Surrogate-model predictions for possibly hypothetical materials (not simulated directly):

TiH2 (101)/Bi2Te2Se (0001) interface / ML-r2SCAN+rVV10 (remark: this method failed a lab check) / interfacial work of separation: 0.5 J/m²
polar orthorhombic ZrO2 (210)/TlCl (100) interface / ML-r2SCAN+rVV10 (remark: this method failed a lab check) / interfacial work of separation: 0.6 J/m²
Im-3m K(110) on R-3m MgCN2(01-12), fit 2 / ML-r2SCAN+rVV10 (remark: this method failed a lab check) / interfacial work of separation: 0.2 J/m²
P63/mmc Ti(0001) on Imm2 Cu2GeTe3(101) / ML-r2SCAN+rVV10 (remark: this method failed a lab check) / interfacial work of separation: 2.9 J/m²
Ca3SnO (100)/HoN (100) interface / ML-r2SCAN+rVV10 (remark: this method failed a lab check) / interfacial work of separation: 1.0 J/m²
Li (110)/MgCl2 (0001) interface / ML-r2SCAN+rVV10 (remark: this method failed a lab check) / interfacial work of separation: 0.1 J/m²
Pd3Sn (111)/Ba4Ta2O9 (0001) interface / ML-r2SCAN+rVV10 (remark: this method failed a lab check) / interfacial work of separation: 0.5 J/m²
Ag3Sn (001)/SrS2 (112) interface / ML-r2SCAN+rVV10 (remark: this method failed a lab check) / interfacial work of separation: 0.8 J/m²